Estimated by a model fitted to DFT

2H-WS2, interstitial Li paired with a W interstitial by ML-predicted HSE06 -> binding energy (positive if they attract) (between neutral defects) 0.94 eV
monoclinic ZrO2 (P21/c), complex of interstitial Cu and an extra, interstitial H atom by estimated HSE06 -> complex binding energy, Cu_i(+2) + H_i(+1) → Cu_i–H_i(+3) -0.23 eV
bixbyite In2O3, Re on the In sublattice with Cr at an interstitial site as its nearest neighbour by estimated HSE06 -> binding energy with pair and constituents neutral 1.04 eV
monoclinic HfO2, interstitial Cu next to interstitial O by ML-HSE06 (remark: shallow levels aren't counted) -> (-1/-3) level measured from the valence band maximum 5.25 eV
zinc-blende BAs, Pd_i carrying total charge +2 by ML-estimated HSE06 -> migration energy 1.66 eV
quartz (SiO2) (P3221), extra Be atom between lattice sites adjacent to K at a site normally held by Si by surrogate HSE06 -> binding energy of the complex formed via K_Si(-3) + Be_i(0) → K_Si–Be_i(-3) 1.5 eV
zinc-blende InP, single O atom replacing P in the first coordination shell of the Ge-on-In substitution by ML-predicted HSE06 -> binding energy when E_F lies at the conduction band's bottom 0.91 eV
α-Al2O3, lanthanum on the aluminum site paired with lutetium on the aluminum site by estimated HSE06 (remark: shallow levels aren't counted) -> +1/0 ionization level above the VBM 0.94 eV